Estimates, from a fitted model

Columns: ML-estimated total thermal conductivity [W/(m K)]; ML-estimated shear modulus [GPa]; ML-estimated Young's modulus [GPa]
RbLa(SO4)2: 2.30 25.8 65
CeCo0.05Fe3.95P12: 13.6 120 290
InHgTeAs: 1.60 19.5 50
Ga2MnSi2O9: 3.76 39.8 100
NdPdS (neodymium palladium sulfide): 10.4 37.2 100
OsCl4 (osmium chloride): 2.61 8.1 21
Rb4CuSb2Cl12: 0.477 7.7 20
AlIn3As4: 7.1 31.6 78
CoOs3: 54 209 526
Ag8SnTe6: 0.268 12.1 33
Rb3Bi2I6Br3: 0.234 6.8 17
CaHfAg6B2O9: 1.04 26.9 70
Pnma TmBiS3: 0.76 26.0 64
Gd6Ho2In2O15 (gadolinium holmium indium oxide): 3.47 61 160
TiSnS3: 1.22 20.4 48
CaFPbYSe3: 1.06 28.7 72